Surrogate-model predictions

Formula  Functional  Remark  Result
Pm-3m HoHg(100) on Fd-3m LaRu2(100)  estimated r²SCAN+rVV10  -  ideal work of separation (W_sep) 3.38 J/m²
Cmcm FeAl₆ (001) on a C2/m NbTe₂ (201̄) substrate  estimated r²SCAN+rVV10  -  ideal work of separation (W_sep) 0.83 J/m²
I4/mcm W₅Si₃ (101) on a Pnnm FeP₂ (001) substrate  estimated r²SCAN+rVV10  this method failed a lab check: work of separation  ideal work of separation (W_sep) 4.21 J/m²
Pbcn W2C(010) on Pnnm CuSe2(001)  estimated r²SCAN+rVV10  -  ideal work of separation (W_sep) 3.13 J/m²
I4/m Ti₄O₅ (101) on a Fm3̄m InTe (111) substrate  estimated r²SCAN+rVV10  -  ideal work of separation (W_sep) 2.29 J/m²
Fm3̄m Co (111) on a P6₃mc ZnS (0001)A substrate  estimated r²SCAN+rVV10  this method failed a lab check: work of separation  ideal work of separation (W_sep) 1.53 J/m²
P6̄2m Pd₂Si (101̄0) on a Fm3̄m Ni (100) substrate  estimated r²SCAN+rVV10  -  ideal work of separation (W_sep) 4 J/m²
CuAu(101) on MoB2(10−14) (rhombohedral MoB2 structure)  estimated r²SCAN+rVV10  this method has passed no lab check, and failed one on pairs that react  separation work 2.78 J/m²
Pmmn Cu₃Sn (100) on a P6₃/mmc Hf (101̄1) substrate  estimated r²SCAN+rVV10  -  ideal work of separation (W_sep) 3.41 J/m²
Cmcm Hf₃AlN (001) on a Pbcn MgNb₂O₆ (100) substrate  estimated r²SCAN+rVV10  this method failed a lab check: work of separation  ideal work of separation (W_sep) 1.91 J/m²
P63/mcm Zr5Al3C(10-10) on Cmcm SnSe(010)  estimated r²SCAN+rVV10  this method failed a lab check: work of separation  ideal work of separation (W_sep) 1.47 J/m²
P6₃/mmc Tm (101̄0) on a Pm3̄m VTc (100) substrate  estimated r²SCAN+rVV10  -  ideal work of separation (W_sep) 3.91 J/m²